| formula | method | remark | rigid work of separation [J/m²] |
|---|---|---|---|
| Cr₃Mn–a-HfO₂ interface | ML-r2SCAN | a learned potential made the glass | 3.08 |
| Ru₃Hf–a-SiO₂ interface | ML-r2SCAN | a learned potential made the glass | 1.58 |
| crystalline Mo₃NbN₄–a-ZrO₂ interface, with 4.5 interfacial O atoms per nm² | ML-r2SCAN | a learned potential made the glass | 4.11 |
| crystalline Zr–a-ZrO₂ interface | ML-r2SCAN | a learned potential made the glass | 4.45 |
| Ru₃Lu–a-Al₂O₃ interface | ML-r2SCAN | a learned potential made the glass | 2.67 |
| Hf₃Tl–a-ZrO₂ interface | ML-r2SCAN | a learned potential made the glass | 3.24 |
| AlHf–a-HfO₂ interface, with 2 interfacial O atoms per nm² | ML-r2SCAN | a learned potential made the glass | 3.17 |
| crystalline IrC–a-HfO₂ interface, with 7 interfacial O atoms per nm² | ML-r2SCAN | a learned potential made the glass | 2.59 |
| Zr₃Ag–a-ZrO₂ interface | ML-r2SCAN | a learned potential made the glass | 3.60 |
| Y₃Pt–a-HfSiO₄ interface, with 2 interfacial O atoms per nm² | ML-r2SCAN | a learned potential made the glass | 2.95 |
| Fe3Ca on amorphous Al2O3 | ML-r2SCAN | a learned potential made the glass | 2.20 |
| W3N on amorphous SiO2 | ML-r2SCAN | a learned potential made the glass | 1.23 |
| OsZr–a-HfSiO₄ interface | ML-r2SCAN | a learned potential made the glass | 2.32 |
| crystalline TaAlC₂–a-HfO₂ interface, with 2 interfacial O atoms per nm² | ML-r2SCAN | a learned potential made the glass | 3.40 |
| WMo–a-Al₂O₃ interface | ML-r2SCAN | a learned potential made the glass | 2.33 |
| crystalline Ir3Ru on amorphous HfO2 | ML-r2SCAN | a learned potential made the glass | 1.47 |
| crystalline Ti₃AlN₄–a-HfSiO₄ interface | ML-r2SCAN | a learned potential made the glass | 1.23 |
| La₃Mg–a-ZrO₂ interface | ML-r2SCAN | a learned potential made the glass | 3.57 |
| crystalline TaV–a-ZrO₂ interface, with 7 interfacial O atoms per nm² | ML-r2SCAN | a learned potential made the glass | 3.04 |
| SrTi–a-HfO₂ interface | ML-r2SCAN | a learned potential made the glass | 2.88 |
| crystalline Hf₃AlC₄–a-SiO₂ interface | ML-r2SCAN | a learned potential made the glass | 2.26 |
| Be₃Os–a-Al₂O₃ interface | ML-r2SCAN | a learned potential made the glass | 3.06 |
| Fe₃Cr–a-HfO₂ interface | ML-r2SCAN | a learned potential made the glass | 2.58 |
| largely disordered La₃Ru–a-ZrO₂ interface, with 4.5 interfacial O atoms per nm² | ML-r2SCAN | a learned potential made the glass | 4.28 |
| WSi₃–a-HfO₂ interface, with 2 interfacial O atoms per nm² | ML-r2SCAN | a learned potential made the glass | 2.49 |
| largely disordered AlMg on amorphous HfO2 | ML-r2SCAN | a learned potential made the glass | 2.24 |
| crystalline NbAlN2 on amorphous ZrO2 with 7 O/nm² between them | ML-r2SCAN | a learned potential made the glass | 5.05 |
| crystalline Mo₃AlC₄–a-Al₂O₃ interface, with 4.5 interfacial O atoms per nm² | ML-r2SCAN | a learned potential made the glass | 2.33 |
| MnNi–a-HfSiO₄ interface | ML-r2SCAN | a learned potential made the glass | 1.12 |
| crystalline RuAlN₂–a-HfO₂ interface | ML-r2SCAN | a learned potential made the glass | 2.61 |
| crystalline Os on amorphous SiO2 | ML-r2SCAN | a learned potential made the glass | 0.63 |
| BiW on amorphous HfSiO4 | ML-r2SCAN | a learned potential made the glass | 0.13 |